Properties predicted by machine learning for materials that may not exist (not simulated directly).

At the ML-r2SCAN level, amorphous Si84Sc16 oxynitride with 39% N (remark: a learned potential made the glass) shows a predicted energy gap including band tails of 3.12 eV.
At the ML-HSE06 level, a-Ga–Sb–Te–Se (14 at.% Ga, 6 at.% Sb, 10 at.% Te and 70 at.% Se) (remark: a learned potential made the glass) shows a predicted Eg excluding tail states of 1.58 eV.
At the ML-r2SCAN level, a-LaSiAlTiOx (La:Si:Al:Ti = 42:24:18:16) (remark: a learned potential made the glass) shows a predicted energy gap including band tails of 3.72 eV.
According to ML-r²SCAN+D3, a-Ga–Ge–Se–S (4 at.% Ga, 12 at.% Ge, 33 at.% Se and 51 at.% S) (remark: a learned potential made the glass) has a predicted Eg excluding tail states of 1.87 eV.
According to ML-HSE06, amorphous S50V50 oxynitride with 36% N (remark: a learned potential made the glass) has a predicted energy gap including band tails of 2.72 eV.
According to ML-HSE06, amorphous Mg75Ga18Y7 oxide (remark: a learned potential made the glass) has a predicted energy gap including band tails of 4.33 eV.
According to ML-HSE06, amorphous Y57Al20Se17Ta6 oxide (remark: a learned potential made the glass) has a predicted energy gap including band tails of 4.78 eV.
At the ML-HSE06 level, a-Si-Al-Y-O-N (cation ratio Si:Al:Y = 49:28:23, N/(N+O) = 0.17) (remark: a learned potential made the glass) shows a predicted energy gap including band tails of 4.73 eV.
At the ML-r2SCAN level, a-Si-Ta-Y-O-N (cation ratio Si:Ta:Y = 42:37:21, N/(N+O) = 0.29) (remark: a learned potential made the glass) shows a predicted energy gap including band tails of 2.83 eV.
At the ML-HSE06 level, a-Si-La-O-N (cation ratio Si:La = 67:33, N/(N+O) = 0.37) (remark: a learned potential made the glass) shows a predicted energy gap including band tails of 4.30 eV.
According to ML-r²SCAN+D3, a-Ga–Si–Se (9 at.% Ga, 18 at.% Si and 73 at.% Se) (remark: a learned potential made the glass) has a predicted Eg excluding tail states of 1.77 eV.
At the ML-HSE06 level, a-Ga–Si–Te (13 at.% Ga, 6 at.% Si and 81 at.% Te) (remark: a learned potential made the glass) shows a predicted Eg excluding tail states of 1.29 eV.
According to ML-r²SCAN+D3, amorphous Ge46Ga12Se42 (remark: a learned potential made the glass) has a predicted Eg excluding tail states of 1.40 eV.
According to ML-r2SCAN, a-Al-Si-Ti-O-N (cation ratio Al:Si:Ti = 57:22:21, N/(N+O) = 0.4) (remark: a learned potential made the glass) has a predicted energy gap including band tails of 2.16 eV.
According to ML-HSE06, amorphous Ta45Al28As22La5 oxide (remark: a learned potential made the glass) has a predicted energy gap including band tails of 4.83 eV.
According to ML-HSE06, amorphous Y44Al43Si13 oxide (remark: a learned potential made the glass) has a predicted energy gap including band tails of 5.34 eV.
At the ML-HSE06 level, a-Si-La-Al-O-N (cation ratio Si:La:Al = 62:22:16, N/(N+O) = 0.21) (remark: a learned potential made the glass) shows a predicted energy gap including band tails of 4.59 eV.
At the ML-HSE06 level, a-Ga–As–Te (6 at.% Ga, 39 at.% As and 55 at.% Te) (remark: a learned potential made the glass) shows a predicted Eg excluding tail states of 1.35 eV.
At the ML-r²SCAN+D3 level, amorphous As57P9Te24Ga10 (remark: a learned potential made the glass) shows a predicted Eg excluding tail states of 1.15 eV.
At the ML-HSE06 level, a-Si–As–Te–S (28 at.% Si, 20 at.% As, 12 at.% Te and 40 at.% S) (remark: a learned potential made the glass) shows a predicted Eg excluding tail states of 2.49 eV.
At the ML-HSE06 level, a-Si-Y-Sc-O-N (cation ratio Si:Y:Sc = 54:35:11, N/(N+O) = 0.3) (remark: a learned potential made the glass) shows a predicted energy gap including band tails of 4.43 eV.
At the ML-r²SCAN+D3 level, amorphous As41Si7S34Se18 (remark: a learned potential made the glass) shows a predicted Eg excluding tail states of 1.94 eV.
According to ML-HSE06, a-SiScYOx (Si:Sc:Y = 57:37:6) (remark: a learned potential made the glass) has a predicted energy gap including band tails of 5.63 eV.
According to ML-HSE06, amorphous S57Sc43 oxynitride with 11% N (remark: a learned potential made the glass) has a predicted energy gap including band tails of 4.61 eV.